A fitted model's guesses for possibly hypothetical materials

AgCuHgHfO4 [P2/c]
functional: ML-r2SCAN
volume per atom: 15.0 Å3/atom

La2NiH [P4/mmm]
functional: ML-r2SCAN
R at λ = 450 nm: 50.9 %